Task: estimate the ML-r2SCAN result for trigonal Hg3SiS2F6 (space group P-3m1).
Answer: r²SCAN bandgap excluding SOC 3.69 eV

Q: What does ML-r2SCAN give for Ba3Cu2O6 (space group C2/c)?
A: The r²SCAN bandgap excluding SOC is 1.02 eV.

Q: What does ML-r2SCAN give for orthorhombic Si2Ni3Sn3Ge4O18 (space group P2_12_12_1)?
A: The r²SCAN bandgap excluding SOC is 2.38 eV.

Task: estimate the ML-r2SCAN result for monoclinic SrSnZrO5 (space group C2/c).
Answer: r²SCAN bandgap excluding SOC 3.82 eV

Task: estimate the ML-r2SCAN result for rhombohedral platinum trifluoride (space group R-3).
Answer: r²SCAN bandgap excluding SOC 1.22 eV

Task: estimate the ML-r2SCAN result for Ca2Zn2GeP4 (space group C2/c).
Answer: r²SCAN bandgap excluding SOC 0.38 eV

Q: What does ML-r2SCAN give for monoclinic Li2GeI2H4 (space group P2_1/c)?
A: The r²SCAN bandgap excluding SOC is 3.98 eV.

Q: What does ML-r2SCAN give for Cs3NaCr4Br4O12 (space group P2/c)?
A: The r²SCAN bandgap excluding SOC is 1.96 eV.

Task: estimate the ML-r2SCAN result for orthorhombic BaAl2Sb2 (space group Pnma).
Answer: r²SCAN bandgap excluding SOC 0.49 eV

Task: estimate the ML-r2SCAN result for Ta2Mn2SnSi (space group Pm).
Answer: r²SCAN bandgap excluding SOC 0.29 eV

Q: What does ML-r2SCAN give for KCdInBr6 (space group P312)?
A: The r²SCAN bandgap excluding SOC is 3.26 eV.

Task: estimate the ML-r2SCAN result for monoclinic Rb3I2Br (space group P2_1).
Answer: r²SCAN bandgap excluding SOC 4.49 eV